Machine-learning estimates, not calculations

Task: estimate the surrogate r2SCAN+rVV10 result for the interface between Ir(111) and TaN-terminated ε-Fe2N-structured Ta$_{2}$N(11$\bar{2}$1) (remark: this method has passed no lab check, and failed one on pairs that react).
Answer: work of separation (WoS) 5.25 J/m^2

Q: What does surrogate r2SCAN+rVV10 give for hexagonal MoP(10$\bar{1}$1)/cubic YPt$_{2}$(110)?
A: The work of interfacial separation is 3.21 J/m^2.

Task: estimate the surrogate r2SCAN+rVV10 result for cubic Mo$_{3}$Si(111)/hexagonal YSi$_{2}$(11$\bar{2}$0).
Answer: work of interfacial separation 3.7 J/m^2

Q: What does surrogate r2SCAN+rVV10 give for cubic CoAl$_{2}$O$_{4}$(100)/orthorhombic YScO$_{3}$(100)?
A: The work of interfacial separation is 2.64 J/m^2.

Q: What does surrogate r2SCAN+rVV10 give for P63/mmc Pt2B(0001) on P4/mbm Nb3B2(110)?
A: The work of interfacial separation is 4.69 J/m^2.

Task: estimate the surrogate r2SCAN+rVV10 result for Pnma PdSi(111) on P-6m2 TaN(10-10).
Answer: work of interfacial separation 1.84 J/m^2

Q: What does surrogate r2SCAN+rVV10 give for P6/mmm YbSi2(11-20) on P63/mcm Hf5Al3N(0001)?
A: The work of interfacial separation is 3.04 J/m^2.

Task: estimate the surrogate r2SCAN+rVV10 result for the interface between Ni(111) and fluorite-structured SrF$_{2}$(110) (remark: this method failed a lab check: a work of adhesion's change between two substrates).
Answer: work of separation (WoS) 0.53 J/m^2

Q: What does surrogate r2SCAN+rVV10 give for hexagonal AlB$_{2}$(0001)/tetragonal AgAlS$_{2}$(103) (remark: this method failed a lab check: work of separation)?
A: The work of interfacial separation is 1.05 J/m^2.

Task: estimate the surrogate r2SCAN+rVV10 result for cubic MgPd(111)/trigonal Li$_{2}$ZrF$_{6}$(10$\bar{1}$0) (remark: this method failed a lab check: work of separation).
Answer: work of interfacial separation 0.37 J/m^2

Q: What does surrogate r2SCAN+rVV10 give for the interface between Cu(111) and VSi-terminated A15-structured V$_{3}$Si(001) (remark: this method has passed no lab check, and failed one on pairs that react)?
A: The work of separation (WoS) is 3.62 J/m^2.

Q: What does surrogate r2SCAN+rVV10 give for Fm-3m Pt(100) on I-42d AgAlTe2(103) (remark: this method failed a lab check: work of separation)?
A: The work of interfacial separation is 3.07 J/m^2.

Task: estimate the surrogate r2SCAN+rVV10 result for trigonal TiSe$_{2}$(0001)/cubic FeNi$_{3}$(111).
Answer: work of interfacial separation 1.54 J/m^2

Task: estimate the surrogate r2SCAN+rVV10 result for the interface between Ca(111) and N-terminated TaN(11$\bar{2}$1) (ε-TaN type) (remark: this method has passed no lab check, and failed one on pairs that react).
Answer: work of separation (WoS) 2.64 J/m^2

Task: estimate the surrogate r2SCAN+rVV10 result for hexagonal WS$_{2}$(0001)/rhombohedral RbHoS$_{2}$(10$\bar{1}$4).
Answer: work of interfacial separation 0.29 J/m^2

Task: estimate the surrogate r2SCAN+rVV10 result for I4/m Zr5Te4(110) on Fm-3m Co2FeAl(100).
Answer: work of interfacial separation 2.14 J/m^2